Predictions of a model fitted to DFT for real and hypothetical materials (not calculations).

Q: What does ML-r²SCAN give for amorphous Si49Ta27Sc24 oxide (remark: a learned potential made the glass)?
A: The formation energy is -3.08 eV/atom.

Q: What does ML-r²SCAN give for amorphous Si82Hf11Ta7 oxynitride with 6% N (remark: a learned potential made the glass)?
A: The formation energy is -2.81 eV/atom.

Task: estimate the ML-r²SCAN result for amorphous As73Ta22Sc5 oxide (remark: a learned potential made the glass).
Answer: formation energy -2.19 eV/atom

Q: What does ML-r²SCAN+D3 give for a-GaTeSe (atomic ratio Ga:Te:Se = 7:14:79) (remark: a learned potential made the glass)?
A: The formation energy is -0.02 eV/atom.

Q: What does ML-r²SCAN give for amorphous Si67Y22Al11 oxide (remark: a learned potential made the glass)?
A: The formation energy is -3.13 eV/atom.

Task: estimate the ML-r²SCAN result for amorphous Si75Ti16Y9 oxide (remark: a learned potential made the glass).
Answer: formation energy -3.02 eV/atom

Task: estimate the ML-r²SCAN result for amorphous As59Ta35Y6 oxide (remark: a learned potential made the glass).
Answer: formation energy -2.38 eV/atom

Task: estimate the ML-r²SCAN result for amorphous Si86Ga14 oxynitride with 20% N (remark: a learned potential made the glass).
Answer: formation energy -2.41 eV/atom